Machine-learning estimates, not calculations

{"compound": "cubic PdCu3(110)/cubic FeRh(110) junction", "method": "surrogate r2SCAN+rVV10", "work of separation [J/m²]": 3.5}
{"compound": "marcasite-type CuSe2(010)/hexagonal GaN(10-10) junction", "method": "surrogate r2SCAN+rVV10", "remark": "this method failed a lab check: work of separation", "work of separation [J/m²]": 1.1}
{"compound": "cubic NdB6(111)/hcp Lu(0001) junction", "method": "surrogate r2SCAN+rVV10", "work of separation [J/m²]": 2.8}
{"compound": "cubic LaSb(100)/rock-salt TbAs(100) junction", "method": "surrogate r2SCAN+rVV10", "work of separation [J/m²]": 1}
{"compound": "Mo(110) bonded to LaInO3(010) (orthorhombic perovskite structure)", "method": "surrogate r2SCAN+rVV10", "remark": "this method failed a lab check: a work of adhesion's change between two substrates", "work of separation [J/m²]": 2.9}
{"compound": "P63/mmc Zr(10-11) on P42/mnm CoGa3(001)", "method": "surrogate r2SCAN+rVV10", "work of separation [J/m²]": 3.7}
{"compound": "cubic InSb(100)/tetragonal InGaSb2(100) [zincblende (110)] junction", "method": "surrogate r2SCAN+rVV10", "work of separation [J/m²]": 0.9}
{"compound": "Im-3m Ta(110) on I-42d CuInTe2(110)", "method": "surrogate r2SCAN+rVV10", "remark": "this method failed a lab check: work of separation", "work of separation [J/m²]": 2.3}
{"compound": "hexagonal AuSn(10-10)/hcp Os(0001) junction", "method": "surrogate r2SCAN+rVV10", "work of separation [J/m²]": 2.9}
{"compound": "tetragonal Ta2Si(101)/α-Ti3AlC2(0001) junction", "method": "surrogate r2SCAN+rVV10", "work of separation [J/m²]": 4}
{"compound": "rhombohedral Pt2Te3(0001)/β-Ta2N(0001) junction", "method": "surrogate r2SCAN+rVV10", "work of separation [J/m²]": 2.2}
{"compound": "hexagonal TaSi2(10-11)/rhombohedral Sb2TeSe2(0001) junction", "method": "surrogate r2SCAN+rVV10", "remark": "this method failed a lab check: work of separation", "work of separation [J/m²]": 1.1}
{"compound": "Cu(111) bonded to W2C(111) (ζ-Fe2N structure)", "method": "surrogate r2SCAN+rVV10", "remark": "this method has passed no lab check, and failed one on pairs that react", "work of separation [J/m²]": 3.2}
{"compound": "orthorhombic MgTi2O5(110)/tetragonal NiSi3P4(100) junction", "method": "surrogate r2SCAN+rVV10", "work of separation [J/m²]": 0.7}
{"compound": "tetragonal Hf2Si(101)/cubic TmMg(100) junction", "method": "surrogate r2SCAN+rVV10", "work of separation [J/m²]": 2.8}
{"compound": "C15 MgCu2(110)/cubic BAs(110) junction", "method": "surrogate r2SCAN+rVV10", "remark": "this method failed a lab check: work of separation", "work of separation [J/m²]": 2.2}
{"compound": "face-centered cubic Ag(110)/trigonal GeO2(01-11) junction", "method": "surrogate r2SCAN+rVV10", "remark": "this method failed a lab check: work of separation", "work of separation [J/m²]": 1.9}
{"compound": "triclinic HfZrO4(001) [baddeleyite (001)]/orthorhombic Y3TaO7(010) junction", "method": "surrogate r2SCAN+rVV10", "work of separation [J/m²]": 1.7}
{"compound": "AlB2-type ThNi2(10-10)/hexagonal Hf5Si3(10-10) junction", "method": "surrogate r2SCAN+rVV10", "work of separation [J/m²]": 4.8}
{"compound": "hexagonal AlN(10-10)/trigonal TiS2(0001) junction", "method": "surrogate r2SCAN+rVV10", "work of separation [J/m²]": 0.8}
{"compound": "cubic Mo3Ga(100)/β-W(100) junction", "method": "surrogate r2SCAN+rVV10", "work of separation [J/m²]": 6.4}
{"compound": "cubic Fe3O4(100)/orthorhombic VB(010) junction", "method": "surrogate r2SCAN+rVV10", "work of separation [J/m²]": 4.6}
{"compound": "Pm-3m HoHg(110) on R-3c NdAlO3(10-14)", "method": "surrogate r2SCAN+rVV10", "remark": "this method failed a lab check: work of separation", "work of separation [J/m²]": 2}
{"compound": "SiO2(100) (P4_12_12)/hexagonal MnTe(10-10) junction", "method": "surrogate r2SCAN+rVV10", "work of separation [J/m²]": 1.9}
{"compound": "antiperovskite Ti3InN(111)/cubic NdB6(111) junction", "method": "surrogate r2SCAN+rVV10", "work of separation [J/m²]": 3.6}
{"compound": "P63/mmc Nb2AlC(10-10) on P6/mmm NbAu2(10-10)", "method": "surrogate r2SCAN+rVV10", "work of separation [J/m²]": 3.4}
{"compound": "bcc Li(111)/face-centered cubic Ag(110) junction", "method": "surrogate r2SCAN+rVV10", "work of separation [J/m²]": 2.1}
{"compound": "cubic AuZn(100)/tetragonal PtS(110) junction", "method": "surrogate r2SCAN+rVV10", "remark": "this method failed a lab check: work of separation", "work of separation [J/m²]": 2.3}
{"compound": "Im-3m Fe(100) on Fm-3m Pd(111)", "method": "surrogate r2SCAN+rVV10", "work of separation [J/m²]": 4.2}
{"compound": "monoclinic Cu2SiS3(010)/α-ZnAl2S4(110) junction", "method": "surrogate r2SCAN+rVV10", "work of separation [J/m²]": 0.7}
{"compound": "tetragonal CoPt(001)/orthorhombic Pd3Te2(110) junction", "method": "surrogate r2SCAN+rVV10", "work of separation [J/m²]": 2.9}
{"compound": "cubic VN(100)/monoclinic Cu2SiS3(010) junction", "method": "surrogate r2SCAN+rVV10", "remark": "this method failed a lab check: work of separation", "work of separation [J/m²]": 0.8}